ML estimates for real and hypothetical materials (not calculations)

ML-r²SCAN run on BePdSe2 (P-4m2) finished: formation energy = -0.61 eV/atom
ML-r2SCAN+rVV10 run on U2Cd10SnPtS14 (P-1) finished: formation energy = -0.88 eV/atom
ML-r²SCAN run on RbCaPbF7 (Cmcm) finished: formation energy = -2.99 eV/atom
ML-r2SCAN+rVV10 run on TiVF6 (R-3) finished: formation energy = -3.45 eV/atom